{"formula": "tetragonal La₂Ni₄CuFe₃", "sg": "P-4m2", "xc": "ML-r²SCAN", "estimated Eg [eV]": 0.00}
{"formula": "orthorhombic CaAgSb", "sg": "Pnma", "case": "Cr substituting for Sb (CrSb)", "xc": "ML-r2SCAN with HSE06 band edges", "remark": "further charges may be stable", "E(-/0) - E_VBM [eV]": 0.08}
{"formula": "rhombohedral AgAlO₂", "sg": "R-3m", "case": "diffusion of interstitial Ag, ion charge: 1, path: the easiest", "xc": "ML-HSE06 on a learned potential's paths", "migration barrier [eV]": 0.16}
{"formula": "amorphous Bi74Ga19Pb7 oxide", "xc": "ML-r2SCAN+rVV10", "remark": "a learned potential made the glass", "density (d) [g/cc]": 7.88}